Properties predicted by machine learning for known or invented materials.

[ML-r2SCAN+rVV10] Sr4Ca2As3N (space group P212121): hole mass = 1.09 m0
[ML-DFT-r2SCAN] CaLa2SnO6 (space group R3): hole mass = 3.3 m0
[ML-r2SCAN+U] BaCoP2O7 (space group P212121): hole mass = 21.4 m0
[ML-DFT-r2SCAN] La7Nb24VO72 (space group P1): hole mass = 41 m0
[ML-r2SCAN+rVV10] ZnSnSb2 (space group I-42d): hole mass = 0.265 m0
[ML-r2SCAN+rVV10] C16Rb14CoN4O2S2 (space group P-1): hole mass = 16.1 m0
[ML-r2SCAN+rVV10] Cs5AlBr6 (space group C2/m): hole mass = 11.1 m0
[ML-r2SCAN+rVV10] C6H6NNaO3S (space group P21/c): hole mass = 7.8 m0
[ML-DFT-r2SCAN] TiV4GeO14 (space group P-3m1): hole mass = 3.7 m0
[ML-DFT-r2SCAN] TiGe2O6 (space group C2/c): hole mass = 3.5 m0
[ML-r2SCAN+rVV10, averaged at 300 K] MgReF6 (space group R-3): mean hole effective mass m_h* = 14.9 m0
[ML-r2SCAN+U] LaY7Zn4Sn4O24 (space group P-3): hole mass = 2.59 m0
[ML-r2SCAN, averaged at 300 K, over all directions] TeMnS2 (space group I-42d): mean hole effective mass m_h* = 1.50 m0
[ML-DFT-r2SCAN] Rb2LaV2O7Cl (space group P4/mmm): hole mass = 3.3 m0
[ML-DFT-r2SCAN] YMnInS3 (space group Pnma): hole mass = 1.86 m0
[ML-DFT-r2SCAN] PtZrHfO6 (space group P42nm): hole mass = 3.12 m0